Se impurity in Mo at T = 400 K
functional: ML-r²SCAN
free energy of segregation to grain boundaries: -1.53 eV

O impurity in Ir at T = 650 K
functional: ML-r²SCAN
free energy of segregation to grain boundaries: -1.39 eV

Na in Au at 850 K
functional: ML-r²SCAN
free energy of segregation to grain boundaries: -0.22 eV

C impurity in Al at T = 900 K
functional: ML-r²SCAN
free energy of segregation to grain boundaries: -0.45 eV

F impurity in Ir at T = 500 K
functional: ML-r²SCAN
free energy of segregation to grain boundaries: -1.58 eV

Si in Pd at 850 K
functional: ML-r²SCAN
free energy of segregation to grain boundaries: -0.92 eV

Pd impurity in Ir at T = 650 K
functional: ML-r²SCAN
free energy of segregation to grain boundaries: -0.34 eV

Au impurity in Cu at T = 500 K
functional: ML-r²SCAN
free energy of segregation to grain boundaries: -0.33 eV

F impurity in Ni at T = 400 K
functional: ML-r²SCAN
free energy of segregation to grain boundaries: -1.49 eV

Ir in Pd at 600 K
functional: ML-r²SCAN
free energy of segregation to grain boundaries: -0.14 eV

Sn in Co at 550 K
functional: ML-r²SCAN
free energy of segregation to grain boundaries: -0.65 eV

Tc impurity in Mo at T = 850 K
functional: ML-r²SCAN
free energy of segregation to grain boundaries: -0.34 eV

Ba impurity in Ta at T = 750 K
functional: ML-r²SCAN
free energy of segregation to grain boundaries: -1.67 eV

Au in Ti at 650 K
functional: ML-r²SCAN
free energy of segregation to grain boundaries: -0.34 eV

P impurity in Al at T = 500 K
functional: ML-r²SCAN
free energy of segregation to grain boundaries: -0.60 eV

Ti impurity in Rh at T = 850 K
functional: ML-r²SCAN
free energy of segregation to grain boundaries: -0.15 eV